Sb(0001) on a HfC(110) substrate by ML-r2SCAN+rVV10 (remark: this method failed a lab check) → ideal work of separation (W_sep) 2.11 J m⁻²
La(111) on a NiSi(111) substrate by ML-r2SCAN+rVV10 (remark: this method failed a lab check) → ideal work of separation (W_sep) 3.28 J m⁻²
Zn(0001) on LaScO3(100) (orthorhombic perovskite structure) by ML-r2SCAN+rVV10 (remark: this method failed a lab check) → ideal work of separation (W_sep) 0.87 J m⁻²
W(110) on Ga2O3(01−12) (corundum structure) by ML-r2SCAN+rVV10 (remark: this method failed a lab check) → ideal work of separation (W_sep) 2.49 J m⁻²
CuZn(110) on a Pt-terminated PtCoO2(0001) substrate by ML-r2SCAN+rVV10 (remark: this method failed a lab check) → ideal work of separation (W_sep) 5.01 J m⁻²
Al(111) on Ti-ended PbTiO3(100) (tetragonal perovskite structure) by ML-r2SCAN+rVV10 (remark: this method failed a lab check) → ideal work of separation (W_sep) 1.27 J m⁻²
Ir(111) on a CoSi2(111) substrate by ML-r2SCAN+rVV10 (remark: this method failed a lab check) → ideal work of separation (W_sep) 4.34 J m⁻²
Fe(110) on a BaO(001) substrate by ML-r2SCAN+rVV10 (remark: this method failed a lab check) → ideal work of separation (W_sep) 1.09 J m⁻²
Be(0001) on a TiN(110) substrate by ML-r2SCAN+rVV10 (remark: this method failed a lab check) → ideal work of separation (W_sep) 2.92 J m⁻²
Ag(001) on a CaWO4(112) substrate by ML-r2SCAN+rVV10 (remark: this method failed a lab check) → ideal work of separation (W_sep) 0.55 J m⁻²
Ni(001) on TaC(110) (rock salt structure) by ML-r2SCAN+rVV10 (remark: this method failed a lab check) → ideal work of separation (W_sep) 4.75 J m⁻²
Pt(001) on a Si-terminated RuSi(111) substrate by ML-r2SCAN+rVV10 (remark: this method failed a lab check) → ideal work of separation (W_sep) 4.18 J m⁻²
Cu3Au(111) on a Bi2O3(−101) substrate by ML-r2SCAN+rVV10 (remark: this method failed a lab check) → ideal work of separation (W_sep) 0.76 J m⁻²
Na(110) on a MoO2(100) substrate by ML-r2SCAN+rVV10 (remark: this method failed a lab check) → ideal work of separation (W_sep) 1.42 J m⁻²
Zn(0001) on WO3(−101) (monoclinic tungsten trioxide structure) by ML-r2SCAN+rVV10 (remark: this method failed a lab check) → ideal work of separation (W_sep) 0.50 J m⁻²
Nb(110) on a TiO2-terminated SrTiO3(001) substrate by ML-r2SCAN+rVV10 (remark: this method failed a lab check) → ideal work of separation (W_sep) 2.56 J m⁻²
Tl(0001) on a corundum-structured In2O3(11−20) substrate by ML-r2SCAN+rVV10 (remark: this method failed a lab check) → ideal work of separation (W_sep) 0.88 J m⁻²
Ni(111) on a Mo2C(111) substrate by ML-r2SCAN+rVV10 (remark: this method failed a lab check) → ideal work of separation (W_sep) 3.81 J m⁻²
Ga(010) on PdSi(011) (MnP structure) by ML-r2SCAN+rVV10 (remark: this method failed a lab check) → ideal work of separation (W_sep) 2.10 J m⁻²
Pb(001) on a Pt2Si(112) substrate by ML-r2SCAN+rVV10 (remark: this method failed a lab check) → ideal work of separation (W_sep) 1.69 J m⁻²
Pt3Sn(111) on a PbWO4(001) substrate by ML-r2SCAN+rVV10 (remark: this method failed a lab check) → ideal work of separation (W_sep) 0.63 J m⁻²
Cu3Au(111) on a LiCl(110) substrate by ML-r2SCAN+rVV10 (remark: this method failed a lab check) → ideal work of separation (W_sep) 0.52 J m⁻²
Co(0001) on a KCl(110) substrate by ML-r2SCAN+rVV10 (remark: this method failed a lab check) → ideal work of separation (W_sep) 0.50 J m⁻²
Ir(001) on a Ni2B(101) substrate by ML-r2SCAN+rVV10 (remark: this method failed a lab check) → ideal work of separation (W_sep) 5.09 J m⁻²